These calculated values have been blurred a little, so none is exact

We ran approximate r2SCAN on F(i) [-1] in GeO2 [P3121] (α-quartz) and found that its rate-limiting migration barrier (along [0 0 1]) is 0.18 eV. We ran approximate HSE06 on the F_O-Si_Y complex in cubic Y2O3 and found that its binding energy (Fermi level at mid-gap) is 0.57 eV. When an Al atom occupying a Hf site paired with a Si_Hf substitution in monoclinic HfO2 is calculated with approximate HSE06, the defect-pair binding energy for Al_Hf(-1) + Si_Hf(0) → Al_Hf–Si_Hf(-1) is 0.67 eV.